{"compound": "Al2Mn3Si3", "space_group": "P-1", "method": "ML-r2SCAN", "Drude plasma frequency [eV]": 1.53}
{"compound": "Ge3S4Se2Y3", "space_group": "Immm", "method": "ML-rev-vdW-DF2", "predicted band gap [eV]": 0.00}
{"compound": "Rh2Sn on O-terminated diamond(001)", "method": "ML-r2SCAN", "γ_int [J m⁻²]": -0.76}
{"compound": "MnNiO9Ti3", "space_group": "C2/m", "method": "ML-r2SCAN", "static dielectric constant κ": 35.7}
{"compound": "bilayer SO2", "method": "ML-r²SCAN+rVV10", "remark": "this method failed a lab check", "work of adhesion (Wad) [J m⁻²]": 0.193}
{"compound": "In7Li3P8", "space_group": "I-4", "method": "ML-r²SCAN+rVV10", "enthalpy of formation [eV per atom]": -0.44}
{"compound": "AlHf2MnNb5O24Sc3", "space_group": "P-1", "method": "ML-r2SCAN", "bulk modulus B0 [GPa]": 184}
{"compound": "Ca0.5Pb0.5HfO3/BaSnO3 on BaZr0.5Ti0.5O3(001)", "method": "an ML model of a dielectric-dependent hybrid+SOC", "remark": "this method failed a lab check", "valence band offset of the first layer with respect to the second layer [eV]": 1.50}